Properties predicted by machine learning for possibly hypothetical materials (not simulated directly)

We ran ML-r²SCAN on tetragonal Nd2O2Se (103) (space group I4/mmm, No. 139) (from the bulk band edges) (remark: 4f levels left out) and found that its ionization energy is 4.61 eV.

When triclinic FeSe2O5 (010) (space group P1, No. 1) (from the bulk band edges) is calculated with ML-r²SCAN, the ionization energy is 5.29 eV.

When cubic Y2Ru2O7 (211) (space group Fd-3m, No. 227) (from the bulk band edges) is calculated with ML-r²SCAN, the ionization energy is 4.62 eV.

We ran ML-HSE on orthorhombic CaLa2Te4 (100) (space group Cmcm, No. 63) (from the bulk band edges) and found that its ionization energy is 5.67 eV.

We ran ML-r²SCAN on apatite-type Sr5(PO4)3Br (0001) (from the bulk band edges) and found that its ionization energy is 6.02 eV.

We ran ML-r²SCAN on monoclinic Mg2SeSO8 (001) (space group Pm, No. 6) (from the bulk band edges) and found that its ionization energy is 8.78 eV.

We ran ML-HSE on orthorhombic TbMoB4 (111) (space group Pbam, No. 55) (from the bulk band edges) (remark: 4f levels left out) and found that its ionization energy is 4.13 eV.

We ran ML-HSE on orthorhombic Ca3GeTe4 (120) (space group Pmn21, No. 31) (from the bulk band edges) and found that its ionization energy is 4.96 eV.